Surrogate-model predictions

ML-r²SCAN+rVV10 run on P4/mmm TiAlN2(110) [rock salt (100)] on P4/nmm SrTiN2(001) (remark: this method failed a lab check: work of separation) finished: interfacial work of separation = 1.21 J/m2
ML-r²SCAN+rVV10 run on YNi2(110)/Ti3O(10-11) interface finished: interfacial work of separation = 3.7 J/m2
ML-r²SCAN+rVV10 run on P63mc ZnO(11-20) on I-4 ZnAl2Se4(100) finished: interfacial work of separation = 0.45 J/m2
ML-r²SCAN+rVV10 run on CuAu3(110)/ScAlO3(100) interface (remark: this method failed a lab check: work of separation) finished: interfacial work of separation = 1.2 J/m2
ML-r²SCAN+rVV10 run on Pt5Se4(001)/Ba2ZnAs2(010) interface (remark: this method failed a lab check: work of separation) finished: interfacial work of separation = 0.99 J/m2
ML-r²SCAN+rVV10 run on Na(110) on BaWO4(101) (scheelite structure) (remark: this method failed a lab check: a work of adhesion's change between two substrates) finished: interfacial work of separation = 0.52 J/m2
ML-r²SCAN+rVV10 run on AuI(001)/Ca4Al6O13(100) interface finished: interfacial work of separation = 0.3 J/m2
ML-r²SCAN+rVV10 run on I-42d MgSiAs2(001) on C2/m BiSe2(100) finished: interfacial work of separation = 1.25 J/m2
ML-r²SCAN+rVV10 run on NaYS2(0001)/Li2CeP2(0001) interface finished: interfacial work of separation = 0.78 J/m2
ML-r²SCAN+rVV10 run on Cu(110)/InOF(011) interface (remark: this method failed a lab check: work of separation) finished: interfacial work of separation = 1.24 J/m2
ML-r²SCAN+rVV10 run on B6P(0001)/V2O5(001) interface finished: interfacial work of separation = 1.83 J/m2
ML-r²SCAN+rVV10 run on Ir(111) bonded to Ni2Si(210) (remark: this method has passed no lab check, and failed one on pairs that react) finished: interfacial work of separation = 4.37 J/m2
ML-r²SCAN+rVV10 run on LiPb(10-11)/MnPd(001) interface finished: interfacial work of separation = 2.16 J/m2
ML-r²SCAN+rVV10 run on HoRh(100)/rhombohedral Al2O3(0001) interface (remark: this method failed a lab check: work of separation) finished: interfacial work of separation = 2.35 J/m2
ML-r²SCAN+rVV10 run on In2Ge2O7(010)/hexagonal BN(0001) interface finished: interfacial work of separation = 0.43 J/m2
ML-r²SCAN+rVV10 run on P-3m1 NiTe2(0001) on R-3m Bi(01-12) finished: interfacial work of separation = 0.54 J/m2
ML-r²SCAN+rVV10 run on Pt3Sn(111) on RuO2(100) (rutile structure) (remark: this method has passed no lab check, and failed one on pairs that react) finished: interfacial work of separation = 1.46 J/m2
ML-r²SCAN+rVV10 run on PaAs(100)/BaNb7O9(001) interface finished: interfacial work of separation = 2.34 J/m2
ML-r²SCAN+rVV10 run on FeNi3(100)/TiSi2(010) (Cmcm) interface finished: interfacial work of separation = 6.07 J/m2
ML-r²SCAN+rVV10 run on Na(110)/InSe(0001) (P-6m2) interface (remark: this method failed a lab check: work of separation) finished: interfacial work of separation = 0.64 J/m2
ML-r²SCAN+rVV10 run on TaP(101)/MgO(100) interface (remark: this method failed a lab check: work of separation) finished: interfacial work of separation = 0.57 J/m2
ML-r²SCAN+rVV10 run on TiGa3(001)/DyH2(111) interface finished: interfacial work of separation = 1.95 J/m2
ML-r²SCAN+rVV10 run on Im-3m Li(111) on Cmcm Ca3VN3(010) (remark: this method failed a lab check: work of separation) finished: interfacial work of separation = 1.11 J/m2
ML-r²SCAN+rVV10 run on P-6m2 TaN(10-10) on P4/mbm Nb3B2(100) finished: interfacial work of separation = 3.16 J/m2
ML-r²SCAN+rVV10 run on Mo(100)/Cr5B3(001) interface finished: interfacial work of separation = 5.56 J/m2
ML-r²SCAN+rVV10 run on Cu(111)/NaI(110) interface (remark: this method failed a lab check: work of separation) finished: interfacial work of separation = 0.58 J/m2
ML-r²SCAN+rVV10 run on Cu2SnTe3(010)/NdTe(100) interface finished: interfacial work of separation = 0.78 J/m2
ML-r²SCAN+rVV10 run on SrNbO3(010)/Y3Ge5(001) interface finished: interfacial work of separation = 2.06 J/m2
ML-r²SCAN+rVV10 run on Pb(001) on MgWO4(010) (wolframite structure) (remark: this method failed a lab check: a work of adhesion's change between two substrates) finished: interfacial work of separation = 0.34 J/m2
ML-r²SCAN+rVV10 run on CrO2(100)/Li3As(10-11) interface (remark: this method failed a lab check: work of separation) finished: interfacial work of separation = 1.63 J/m2
ML-r²SCAN+rVV10 run on P4/mmm CoPt(100) on Pm-3m ScAl3(100) finished: interfacial work of separation = 4.34 J/m2
ML-r²SCAN+rVV10 run on I4/mmm TiAl3(101) on Pm-3m CoAl(110) finished: interfacial work of separation = 3.63 J/m2